tungsten(II) oxide (WO) (#194); ML-DFT (PBEsol); resistivity ρ at 300 K 17.2 micro-ohm cm
ScMnSi (#189); ML-DFT (r2SCAN); resistivity ρ at 300 K 113 micro-ohm cm
Y₂Fe₃Ge₅ (#72); ML-DFT (r2SCAN); resistivity ρ at 300 K 95 micro-ohm cm
Li₆Ti₁₂N₁₃ (#166); ML-DFT (PBEsol); resistivity ρ at 300 K 38.2 micro-ohm cm